Machine-learning estimates, not calculations

## baddeleyite-type hafnium oxide, pair made of the Li interstitial and the Ni interstitial
ML-HSE06 results
complex binding energy (Liᵢ⁺ + Niᵢ³⁺ -> (Liᵢ-Niᵢ)⁴⁺, positive means attraction): -0.56 eV